Estimates, from a fitted model

compound | ML-estimated band gap E_g [eV]
Lu0.51Nd0.49PO4, 7.9
Ge0.08TePb0.92, 0.30
Sb0.07N0.93, 4.4
B50 C8 Mn3, 2.1
CuGa0.28In0.72Te2 (I-42d), 1.1
I4 O28 P6 Zn3, 4.4
In1 O6 Rb1 Si2, 5.1
Sr12GaP2N7, 1.2
SnCd0.0335Se0.6365S0.3I0.03, 0.9
Hg0.93Mg0.07Te, 0.20
Cd0.91Zn0.09Se, 1.8
Cu2.09Zn1.06Ge0.95Se3.6Te0.4 (I-4), 1.3
YZn2InS5, 2.8
Ce1 S7 Si2 Tl2, 2.3
B1 La1 Se3, 2.1
Se26 Si4 Sr3 Ta6, 1.4
K6Cd0.05Hg0.95S4 (P63mc), 2.6
K3Cr1.53Br9Au0.47, 1.6
ZrSeO, 2.3
Ca0.1Ho0.9MnO3 (Pnma), 1.4
Li0.88AlAg0.12Se2, 3.4
Cs3N4H12Cl1.8F1.2, 5.9
K2Zn0.25Hg0.75Se2, 2.4
TlIn0.9Ga0.1Se2 (I4/mcm), 1.4